Estimates, from a fitted model

# ML-estimated melting point [kelvin]; ML-estimated shear modulus G [gigapascals]; ML-estimated thermal conductivity k [W/(m K)]
Ga2TeSe4, 1020 20.7 1.13
Co9Ge [C2/m, no. 12], 1480 78 26.9
Ti0.1Pd0.9, 1652 60 35.5
Y2NBr3, 1252 17.2 2.18
AgSbO2, 944 17.5 1.34
InPS3, 963 15.2 1.51
Mn7N, 1512 88 10.9
Rb3TbI6 [Fm-3m], 951 5.2 0.54